These calculated values have been blurred a little, so none is exact

1. monoclinic ordered Hf0.5Zr0.5O2 (Pc), Sr(Hf)-N(O) associate, an ordered alloy: approximate HSE06 binding energy of the complex (Fermi level in the middle of the gap, > 0 is attractive) -0.57 eV